According to ML-r2SCAN, the (011̄8) TaB₃ surface (space group R3̄m) has a surface energy per unit area of 2.7 J m⁻².

At the ML-r2SCAN level, YBS₃ (space group Pna2₁) shows an effective mass of a hole (m*_h) of 2.6 m_0.

According to ML-r2SCAN, amorphous W68P16B9Zr7 (remark: a learned potential made the glass) has a mass density (ρ) of 15.1 g/cm^3.

At the ML-r2SCAN level, Ti₂N (space group Amm2) shows an electrical resistivity at 300 K of 36 uOhm cm.

At the ML-HSE06 level, Ca8Cu33Ni11O16 (space group P-4m2) shows a predicted band gap of 0.0 eV.

At the ML-r2SCAN level, a neutral vacant aluminum site in Al₂InP₃ (space group Cc) (aluminum-rich environment) shows a defect formation enthalpy ΔH_f of 5.3 eV.

At the ML-r2SCAN with hybrid band edges level, a-Si₀.₉Zn₀.₁O₁.₉ deposited on GaN (remark: a learned potential made the glass; this method failed a lab check) shows a ΔE_c (Si₀.₉Zn₀.₁O₁.₉ relative to GaN) of 3.4 eV.

At the ML-r2SCAN level, the (10-11) surface of HoMg2Ir9 (space group R-3m) shows a surface energy per unit area of 2.0 J m⁻².